Bi2Ge2O7 (C2/m), (001) surface, from the bulk band edges by ML-r²SCAN → ionization potential (IP) 4.62 eV
amorphous Si–Sc–O–N (26.8 at.% Si, 8.5 at.% Sc, 61.5 at.% O and 3.2 at.% N) by ML-r²SCAN+rVV10 (remark: a learned potential made the glass) → dens. 2.62 g/cm³
Mn4Cl4OF2 (P63mc) by ML-r²SCAN+U (remark: without LO-TO splitting) → highest Γ-point phonon frequency 535 cm-1
amorphous Mo23Te77 by an ML model of a learned potential → dens. 5.29 g/cm³
rhombohedral BaCrTi(PO4)3 (#161) by ML-r²SCAN+U → electron band mass 17.8 m_0
hexagonal Nb4GaC2P (#187) by ML-r²SCAN → formation enthalpy -0.75 eV/atom
interface of LaScO3 with La0.5Bi0.5ScO3 on PbSnO3(001) by an ML model of a dielectric-dependent hybrid + SOC (remark: this method failed a lab check) → CBO (second layer − the first layer) -1.58 eV
cubic PuSb4O12 (#204), neutral V_O, O-rich chemical potentials by ML-r²SCAN → formation energy 3.31 eV
LaRh3/c-BN(001) Schottky contact by ML-r²SCAN → interface energy 3.36 J m⁻²
In0.8125Ga0.1875As/In0.25Al0.75As0.375Sb0.625 on AlAs(001) by ML-HSE06 + SOC (remark: this method failed a lab check) → VBO (first layer − the second layer) -0.31 eV
interface of In0.375Al0.625As0.25P0.75 with GaAs0.9375P0.0625 on Si(001) by ML-HSE06 + SOC (remark: this method failed a lab check) → VBO (first layer − the second layer) -0.62 eV
cubic Li2PtAl (110) surface (#216) by ML-r²SCAN → surface energy per unit area 1.12 J m⁻²
orthorhombic La3TaO7 (#62) by ML-r²SCAN (remark: without LO-TO splitting) → highest Γ-point phonon frequency 816 cm-1
amorphous Bi27N27Y26Hf20 oxide by ML-r²SCAN with HSE06's shift (remark: a learned potential made the glass; this method failed a lab check) → predicted Tauc-plot optical bandgap 3.72 eV
rhombohedral Zn2Fr4O7F (0001) surface (#160) by ML-r²SCAN → surface energy per unit area 0.20 J m⁻²
interface of KTaO3 with Ba0.5Sr0.5TiO3 on GdScO3(001) by an ML model of a dielectric-dependent hybrid + SOC (remark: this method failed a lab check) → VBO (first layer − the second layer) -0.42 eV
GaP–a-AlO1.29N0.14 interface by ML-r²SCAN with hybrid band edges (remark: a learned potential made the glass; this method failed a lab check) → conduction band offset (insulator relative to the semiconductor) 1.61 eV
LiAl3SnSb2 (Imm2), (010) surface by ML-r²SCAN → ionization potential (IP) 4.57 eV
BiAuS2 (R-3m), (10-14) surface by ML-r²SCAN+rVV10 → ionization potential (IP) 5.16 eV
Cu2Ga2SeS3 (C2) by ML-r²SCAN → electron band mass 0.159 m_0
orthorhombic Sr2BiInS5 (#36) by ML-HSE → predicted VBM–CBM gap 2.36 eV
monoclinic Y4AlAt5 (#12) by ML-r²SCANh → formation enthalpy -1.09 eV/atom
orthorhombic MnS2 (110) surface (#58) by ML-r²SCAN → work function φ 5.71 eV
trigonal BaHf6N9 (#162) by ML-r²SCAN → Drude plasma frequency 1.77 eV